Calculated results with some random noise added

At the approximate r2SCAN level, Sc substituting Al and migrating via a Al vacancy carrying total charge -3 in θ-Al2O3 shows a diffusion barrier (along [0 1 0]) of 2.65 eV.